Calculated results with some random noise added

Crystal; Symmetry; System; Functional; Remark; Result
zinc-blende AlAs; -; Te replacing an As atom beside a Te atom occupying an As site; approximate HSE06; -; binding energy (positive if they attract) (Fermi level at mid-gap) -0.07 eV
m-HfO2; -; nearest-neighbour configuration of W at a site normally held by Hf and an empty O lattice site; approximate HSE06; -; energy released by the reaction W_Hf(-1) + v_O(-1) → W_Hf–v_O(-2) 1.9 eV
monoclinic ZrO2; -; single O vacancy as a nearest neighbour of Ge substituting for Zr; approximate HSE06; -; binding energy of the 0 complex 2.46 eV
beta-Ga2O3; -; Cl in place of one O atom paired with a Zr_Ga substitution; approximate HSE06; -; binding energy of the pair in charge state +2 -0.84 eV
quartz (SiO2); P3221; complex of interstitial O and interstitial O; approximate HSE06; -; reaction energy gain for O_i(-1) + O_i(0) → O_i–O_i(-1) 1.75 eV
diamond cubic Si; Fd-3m; Se_Si substitution paired with a N atom at an interstitial site; approximate HSE06; -; neutral binding energy 0.75 eV
SiGe, ordered as zinc blende (the real alloy is random); -; B on Si's site next to interstitial F; approximate HSE06; "B_Si–F_i(0) can rearrange into a lower defect; B_Si–F_i can rearrange into a lower defect; B_Si(-1) can rearrange into a lower defect; F_i(+1) can rearrange into a lower defect; F_i can rearrange into a lower defect"; charge-conserving binding energy for B_Si(-1) + F_i(+1) → B_Si–F_i(0) 0.67 eV
Hf0.5Zr0.5O2 in hafnia's polar orthorhombic form, with Hf and Zr in alternate (001) planes; -; single N atom replacing O paired with a single Y atom replacing Zr at nearest-neighbour distance; approximate HSE06; -; energy released by the reaction N_O(+3) + Y_Zr(-1) → N_O–Y_Zr(+2) 0.64 eV